Estimates, from a fitted model

compound | ML-estimated atomic volume [Å³]
ZrIn$_{3}$ is 22.1
VTeH8C3PO5 is 10.97
Ca4GdGa3O10 is 13.79
Bi2H4AuF16 (space group P-1) is 13.46
CsEuO2 (space group R-3m) is 19.68
K$_{1.92}$Li$_{0.08}$TiS$_{3}$ is 25.8
LaAgCSeO$_{2}$ is 17.16
H$_{5}$RuC$_{3}$O$_{3}$F$_{4}$ is 11.16